Surrogate-model predictions

Within surrogate r2SCAN+rVV10, tetragonal WSi2(001) with a cubic YH2(111) overlayer is found to have a work of interfacial separation of 2.57 J m⁻².
Within surrogate r2SCAN+rVV10, the Re(0001)/polar orthorhombic hafnia-structured ZrO2(210) interface (remark: this method failed a lab check: a work of adhesion's change between two substrates) is found to have a work of separation (WoS) of 1.78 J m⁻².
cubic MgPd(110) with a cubic TbAs(100) overlayer was studied in surrogate r2SCAN+rVV10, where its work of interfacial separation equals 1.5 J m⁻².
orthorhombic BaCeO3(010) with a rhombohedral As(0001) overlayer was studied in surrogate r2SCAN+rVV10 (remark: this method failed a lab check: work of separation), where its work of interfacial separation equals 0.56 J m⁻².
the La(001)/LiGaO2(010) interface was studied in surrogate r2SCAN+rVV10 (remark: this method failed a lab check: a work of adhesion's change between two substrates), where its work of separation (WoS) equals 2.23 J m⁻².
I4/mmm TiAl3(101) on Fm-3m CoSi2(111) was studied in surrogate r2SCAN+rVV10, where its work of interfacial separation equals 3.22 J m⁻².
cubic NiO(100) with a tetragonal Ta2B(101) overlayer was studied in surrogate r2SCAN+rVV10 (remark: this method failed a lab check: work of separation), where its work of interfacial separation equals 2.36 J m⁻².
Fm-3m Cu(100) on Fm-3m NaBr(100) was studied in surrogate r2SCAN+rVV10 (remark: this method failed a lab check: work of separation), where its work of interfacial separation equals 0.45 J m⁻².
cubic ScB12(110) with a hexagonal Ti(10-11) overlayer was studied in surrogate r2SCAN+rVV10, where its work of interfacial separation equals 5.72 J m⁻².
Within surrogate r2SCAN+rVV10, Fm-3m Cu(110) on I4/mmm Th2N2Te(101) (remark: this method failed a lab check: work of separation) is found to have a work of interfacial separation of 1.47 J m⁻².
Within surrogate r2SCAN+rVV10, trigonal Ag2BaS2(0001) with a cubic Mo(111) overlayer (remark: this method failed a lab check: work of separation) is found to have a work of interfacial separation of 2.6 J m⁻².
Nb(110) on Ta3N5(110) (pseudobrookite structure) was studied in surrogate r2SCAN+rVV10 (remark: this method failed its lab check), where its work of separation (WoS) equals 2.96 J m⁻².